Q: What does ML-DFT-r2SCAN give for CoCu8O24Ta6Zn (01-15) (R3)?
A: The valence band maximum below the vacuum level is 5.50 eV.

Task: estimate the ML-DFT-r2SCAN result for AcO6PdRu (2-1-12) (P-31c).
Answer: valence band maximum below the vacuum level 5.36 eV

Q: What does ML-DFT-r2SCAN give for the (10-1) surface of Pb2IrO4 (P21/c)?
A: The valence band maximum below the vacuum level is 3.85 eV.

Q: What does ML-r2SCAN+rVV10 give for Bi2O2Se (101) (Pnnm)?
A: The valence band maximum below the vacuum level is 4.66 eV.

Task: estimate the ML-r2SCAN+rVV10 result for AcGe4Nd3Se12 (100) (P-42m) (remark: 4f levels left out).
Answer: valence band maximum below the vacuum level 5.19 eV

Q: What does ML-r2SCAN+rVV10 give for CaCsF3 (010) (Ima2)?
A: The valence band maximum below the vacuum level is 7.23 eV.

Task: estimate the ML-DFT-r2SCAN result for BK2LiO3 (100) (C2).
Answer: valence band maximum below the vacuum level 3.21 eV

Task: estimate the ML-DFT-r2SCAN result for GaH4K (001) (I4_1/a).
Answer: valence band maximum below the vacuum level 6.53 eV

Task: estimate the ML-DFT-r2SCAN result for BrCl3K2 (100) (P4/mbm).
Answer: valence band maximum below the vacuum level 6.53 eV

Q: What does ML-r2SCAN+U give for the (20-21) surface of Fe2VO3 (P-3m1)?
A: The valence band maximum below the vacuum level is 3.69 eV.

Task: estimate the ML-DFT-r2SCAN result for the (010) surface of Ti4H19C16N5O5 (P21).
Answer: valence band maximum below the vacuum level 5.05 eV

Task: estimate the ML-r2SCAN+U+rVV10 result for HfO6V2 (101) (Cm).
Answer: valence band maximum below the vacuum level 5.61 eV

Q: What does ML-DFT-r2SCAN give for AsGeS5V (100) (Pna2_1)?
A: The valence band maximum below the vacuum level is 5.47 eV.

Task: estimate the ML-r2SCAN+rVV10 result for CuHfO5Sn (21-2) (P2_1/c).
Answer: valence band maximum below the vacuum level 6.26 eV

Q: What does ML-DFT-r2SCAN give for the (110) surface of Na5Co2O5 (C2/c)?
A: The valence band maximum below the vacuum level is 2.99 eV.

Task: estimate the ML-DFT-PBEsol result for the (100) surface of Sr2ZrO4 (Fmm2).
Answer: valence band maximum below the vacuum level 4.26 eV